Surrogate-model predictions

[ML-predicted r2SCAN+rVV10] Bi₂Se₃ (0001) [R3̄m] covered by KTbS₂ (101̄1) [R3̄m]: ideal work of separation (W_sep) = 0.21 J/m^2
[ML-predicted r2SCAN+rVV10] LaNi₂ (100) [Fd3̄m] covered by HfSi (110) [Pnma]: ideal work of separation (W_sep) = 3.21 J/m^2
[ML-predicted r2SCAN+rVV10] Pm-3m CoAl(110) on Cmcm TaB(010): ideal work of separation (W_sep) = 4.8 J/m^2
[ML-predicted r2SCAN+rVV10] ZnWO₄ (110) [P2/c] covered by Au (100) [Fm3̄m] (remark: this method failed a lab check: work of separation): ideal work of separation (W_sep) = 0.74 J/m^2
[ML-predicted r2SCAN+rVV10] CuCrO₂ (11̄02) [R3̄m] covered by Ba₂SnO₄ (001) [I4/mmm]: ideal work of separation (W_sep) = 0.93 J/m^2
[ML-predicted r2SCAN+rVV10] Fm-3m Al(110) on I4/mcm Ni2B(110): ideal work of separation (W_sep) = 4.19 J/m^2
[ML-predicted r2SCAN+rVV10] P6/mmm MgB2(10-11) on P2/c MgWO4(010) (remark: this method failed a lab check: work of separation): ideal work of separation (W_sep) = 0.78 J/m^2
[ML-predicted r2SCAN+rVV10] Ta₂AlC (0001) [P6₃/mmc] covered by RhTe (101̄0) [P6₃/mmc]: ideal work of separation (W_sep) = 3.75 J/m^2
[ML-predicted r2SCAN+rVV10] Na₂Se (111) [Fm3̄m] covered by SiS₂ (100) [Ibam]: ideal work of separation (W_sep) = 0.15 J/m^2
[ML-predicted r2SCAN+rVV10] AgCl (100) [Fm3̄m] covered by LaZn₅ (0001) [P6/mmm] (remark: this method failed a lab check: work of separation): ideal work of separation (W_sep) = 1.38 J/m^2
[ML-predicted r2SCAN+rVV10] BaTi₂O₅ (001) [C2] covered by Cd (0001) [P6₃/mmc] (remark: this method failed a lab check: work of separation): ideal work of separation (W_sep) = 0.43 J/m^2
[ML-predicted r2SCAN+rVV10] SnO₂ (100) [P4₂/mnm] covered by SrGa₄O₇ (001) [C2/c]: ideal work of separation (W_sep) = 1.66 J/m^2